{"formula": "Cd3ZnSe4", "sg": "P-43m, #215", "case": "point defect H_i, under the most favorable growth conditions for the defect", "xc": "ML-r2SCAN+rVV10 with HSE06 band edges", "remark": "further charges may be stable", "formation energy with the Fermi level at midgap [eV]": 1.47}